ML estimates

When RaGa₂Te₄ (space group I422) is calculated with ML-r2SCAN shifted to the HSE06 gap with spin–orbit coupling, the refractive index extrapolated to infinite wavelength is 2.74.
When Ca₁₅Ag₅GeH₆O₂₄ (space group P1̄) is calculated with ML-r2SCAN shifted to the HSE06 gap, the refractive index extrapolated to infinite wavelength is 2.04.
We ran ML-r2SCAN+U shifted to the HSE06 gap on PbSb₆O₁₁ (space group Cc) and found that its refractive index extrapolated to infinite wavelength is 2.18.
When K2ZnCl4 (space group Pnma) is calculated with ML-r2SCAN+rVV10 shifted to the HSE06 gap, the refractive index extrapolated to infinite wavelength is 1.61.
When YDy₃Cr₄O₁₂ (space group Pm) is calculated with ML-r2SCAN+U shifted to the HSE06 gap, the refractive index extrapolated to infinite wavelength is 2.10.
We ran ML-r2SCAN+U shifted to the HSE06 gap on CuNiHfO4 (space group P2/c) and found that its refractive index extrapolated to infinite wavelength is 2.13.
We ran ML-r2SCAN shifted to the HSE06 gap on NaCa₂TcN₄ (space group Pmmn) and found that its refractive index extrapolated to infinite wavelength is 2.37.
We ran ML-r2SCAN shifted to the HSE06 gap on CoFeVO₅ (space group Pnma) and found that its refractive index extrapolated to infinite wavelength is 2.21.
We ran ML-r2SCAN shifted to the HSE06 gap on K₂MgH₄ (space group Pnma) and found that its refractive index extrapolated to infinite wavelength is 1.62.
When Ba₃Ir₂O₉ (space group P6₃/mmc) is calculated with ML-r2SCAN shifted to the HSE06 gap, the refractive index extrapolated to infinite wavelength is 2.41.
When Cu2NiMnO4 (space group P2/m) is calculated with ML-r2SCAN+U+rVV10 shifted to the HSE06 gap, the refractive index extrapolated to infinite wavelength is 2.55.
We ran ML-r2SCAN+rVV10 shifted to the HSE06 gap on (NH₄)₂GeBr₆ (space group Pmc2₁) and found that its refractive index extrapolated to infinite wavelength is 1.94.